Estimates only: a machine-learned model predicted what each named method would give, and no value below is a calculation or measurement. Some random noise has been added.

Checked the ML-estimated r²SCAN+rVV10 relaxed work of adhesion for In (101) deposited over N at a dose of 2.8e14 cm^-2 on caesium chloride-type RuSi (110) (remark: this method has passed no lab check, and failed one on pairs that react) and got 1.5 J/m².
In the ML-estimated HSE description of the complex formed when a single C interstitial joins a vacancy whose nearest neighbours include four Ga in diamond-cubic Ge (Fd-3m), the interstitial binding energy (relative to the existing neutral cluster and a distant neutral interstitial, positive if bound) is 5.3 eV.
This section concerns a Ni–Li defect pair (Niᵢ–Li_Si) in zinc blende Si₀.₅Ge₀.₅ (No. 216, ordered alloy structure), whose binding energy (positive if they attract) (between neutral defects) in ML-estimated HSE is 1.7 eV.
The dopant segregation energy (positive if the dopant prefers the semiconductor interior to every interface site) that ML-estimated r²SCAN assigns to one Bi atom in place of a host Ge atom at the boundary between Ge (100) and a film of Y2Au (relaxed from COD 2018284) (remark: an idealized interface) is -1.39 eV.
Our ML-estimated r²SCAN estimate of the minimum segregation energy (interface minus semiconductor interior, at the most favourable site) for an extra vanadium atom between lattice sites at the interface of Si (100) with an overlayer of Sn (remark: an idealized interface) is -1.25 eV.
The ML-estimated r²SCAN result for the bulk-to-interface segregation energy of a single Sb atom replacing Si sitting between the a-Lu0.8Ti0.2O1.6 film and the Si (100) surface (remark: an idealized interface; a learned potential made the glass) is -0.44 eV.
For Cu (001) on valentinite-type Sb2O3 (100) with 3.8e14 atoms/cm² of Cl where the two meet (remark: not checked against measurements), the ML-estimated r²SCAN work of adhesion (energy per area to part the interface into relaxed surfaces, leaving the impurity where the energy is lower) is 0.1 J/m².
In ML-estimated r²SCAN+rVV10, the relaxed work of separation associated with Nb (110) deposited over 6.8e14 atoms/cm² of C on wurtzite-type GaN (10-10) (remark: this method failed its lab check) is 2.5 J/m².
[ML-estimated HSE] The association energy (> 0 is attractive) for neutral pair from neutral constituents for interstitial C next to interstitial Ta in 3C-SiC (F-43m) is 2.0 eV.
For an extra Zr atom between lattice sites at the junction of a-Dy2O3 and SiGe (100) (remark: an idealized interface; a learned potential made the glass), the best-site segregation energy at the ML-estimated r²SCAN level of theory is -6.2 eV.
In this work, the E$_{b}$ (positive = bound) for neutral pair from neutral constituents for the vacancy–Zr complex ($\mathrm{V_{C}}$–$\mathrm{Zr_{i}}$) in 3C-SiC (F$\bar{4}$3m) at the ML-estimated HSE level is 4.64 eV.
What does ML-estimated r²SCAN give for the bulk-to-interface segregation energy of one Ti atom in an interstitial position in the interfacial region of VGe2/SiGe (100) (remark: an idealized interface)? -2.7 eV.
Applied to an interface holding B at an areal density of 3.6 nm^-2 between Zn (0001) and rhombohedral trifluoride-type AlF3 (11-20) (remark: this method failed a lab check: a work of adhesion's change between two substrates), ML-estimated r²SCAN+rVV10 gives the film-substrate work of separation (including relaxation, with the impurity remaining on the surface where it is more stable) as 0.3 J/m².
